Approximate values: calculated results with some random noise added.

The transition level above valence band (-2/-3) for Si on As's site next to a vacancy of Ga in zinc-blende GaAs (F-43m) (remark: Si_As–v_Ga can rearrange into a lower defect), according to approximate HSE06 hybrid DFT, is about 1.4 eV.
Checked the approximate r2SCAN meta-GGA transition level above valence band (+3/+2) for a Si_Al-V_O pair in rhombohedral lanthanum aluminate and got about 2.20 eV.
Question: For an Y_Al-N_i pair in aluminum nitride (AlN), what is the transition level above valence band (+1/0) in approximate HSE06 hybrid DFT? Answer: about 2.14 eV.
Our approximate PBE0 estimate of the transition level above valence band (+3/+1) for a C_O-N_O pair in ordered Hf0.5Zr0.5O2 (Pc, an ordered alloy) (remark: a level of C_O–N_O may be missing) is 3.27 eV.
Using approximate r2SCAN meta-GGA, we find that the transition level above valence band (-2/-3) for an Y_Al-Zr_Al pair in sapphire (alumina) (remark: some electrons of Y_Al–Zr_Al(-2) may be the host's own; some electrons of Y_Al–Zr_Al(-3) may be the host's own) is 7.4 eV.
Approximate r2SCAN meta-GGA predicts the transition level above valence band (0/-2) for a S_O-V_Si pair in alpha-quartz silica to be about 5.44 eV.
The entry for a Sr_Hf-Ta_Hf pair in monoclinic hafnium oxide records the approximate HSE06 hybrid DFT transition level above valence band (-2/-3) as 5.37 eV.
Applied to Ge on Al's site next to Y on Al's site in wurtzite AlN (P63mc) (remark: the host may rearrange around Ge_Al–Y_Al(-1); the host may rearrange around Ge_Al–Y_Al(-2); some electrons of Ge_Al–Y_Al(-2) may be the host's own; a lower state of Ge_Al–Y_Al(-2) may be missing), approximate r2SCAN meta-GGA gives the transition level above valence band (-1/-2) as about 4.9 eV.
Evaluating the transition level above valence band (+2/+1) for a La_Ca-La_Ca pair in alpha-calcium fluoride with approximate PBE0 gives 7.93 eV.
We consider a S_Ge-V_Ge pair in germanium (Ge), for which the approximate HSE06 hybrid DFT transition level above valence band (+1/0) is 0.17 eV.
For an Al_La-N_O pair in A-type lanthanum oxide, approximate PBE0 gives the transition level above valence band (+2/-1) as about 2.6 eV.
With approximate HSE06 hybrid DFT, the transition level above valence band (-4/-6) for a Ti_Hf-O_i pair in polar orthorhombic hafnium oxide (Pca2_1) (remark: Ti_Hf–O_i(-6) may not be converged) is 5.7 eV.
The transition level above valence band (+1/0) that approximate HSE06 hybrid DFT assigns to a Sb_Si-Zn_Si pair in silicon (Si) (remark: at or just beyond a band edge in HSE06) is about 0.27 eV.
Within the approximate r2SCAN meta-GGA approximation, the transition level above valence band (-1/-2) for a V_P-H_i pair in gallium phosphide (GaP) (remark: v_P–H_i(-2) can rearrange into a lower defect; v_P–H_i can rearrange into a lower defect) takes the value about 1.58 eV.
The short answer is that the approximate r2SCAN meta-GGA transition level above valence band (0/-1) for B on Ga's site next to Ga on As's site in zinc-blende GaAs (F-43m) (remark: B_Ga–Ga_As can rearrange into a lower defect) is 0.28 eV.
For the transition level above valence band (0/-1) of Sr on La's site in rhombohedral LaAlO3 (R-3c), approximate HSE06 hybrid DFT yields 0.3 eV.
